Values estimated by a neural network for materials that may not exist (not simulated directly)

According to ML-r2SCAN with hybrid band edges, amorphous PrLuO3 on InGaAs2 (remark: a learned potential made the glass; this method failed a lab check; 4f levels left out) has a conduction band step from the semiconductor to the insulator of 2.62 eV. At the ML-r2SCAN with hybrid band edges level, CaO on top of In2AsP (remark: a learned potential made the glass; this method failed a lab check) shows a conduction band step from the semiconductor to the insulator of 2.35 eV. At the ML-r2SCAN with hybrid band edges, after melting in r2SCAN level, amorphous Al2O3 on InGaAs2 (remark: this method failed a lab check) shows a conduction band step from the semiconductor to the insulator of 3.04 eV. At the ML-r2SCAN with hybrid band edges level, Sr0.3Be0.7O on top of GaN (remark: a learned potential made the glass; this method failed a lab check) shows a conduction band step from the semiconductor to the insulator of 2.03 eV. At the ML-r2SCAN with hybrid band edges level, amorphous La0.9Ca0.1O1.24N0.14 on Ge (remark: a learned potential made the glass; this method failed a lab check) shows a conduction band step from the semiconductor to the insulator of 2.00 eV. According to ML-r2SCAN with hybrid band edges, B2Ca2O5 on top of 4H-SiC (remark: a learned potential made the glass; this method failed a lab check) has a conduction band step from the semiconductor to the insulator of 1.02 eV. According to ML-r2SCAN with hybrid band edges, Ba0.5Dy0.5O1.5N0.17 on top of 4H-SiC (remark: a learned potential made the glass; this method failed a lab check; 4f levels left out) has a conduction band step from the semiconductor to the insulator of -0.06 eV. According to ML-r2SCAN with hybrid band edges, Al0.7Nb0.3O1.8 on top of InAs (remark: a learned potential made the glass; this method failed a lab check) has a conduction band step from the semiconductor to the insulator of 2.80 eV. At the ML-r2SCAN with hybrid band edges level, Tb0.7Nb0.3O1.8 on top of 1L-WS2 (remark: a learned potential made the glass; this method failed a lab check; 4f levels left out) shows a conduction band step from the semiconductor to the insulator of 2.13 eV. At the ML-r2SCAN with hybrid band edges level, amorphous Al0.5Ca0.5O0.91N0.23 on GaN (remark: a learned potential made the glass; this method failed a lab check) shows a conduction band step from the semiconductor to the insulator of 1.46 eV. At the ML-r2SCAN with hybrid band edges level, Ta0.6Sn0.4O2.3 on top of GaN (remark: a learned potential made the glass; this method failed a lab check) shows a conduction band step from the semiconductor to the insulator of 0.64 eV. At the ML-r2SCAN with hybrid band edges level, amorphous Ho0.7Ta0.3O1.8 on monolayer WSe2 (remark: a learned potential made the glass; this method failed a lab check; 4f levels left out) shows a conduction band step from the semiconductor to the insulator of 2.10 eV.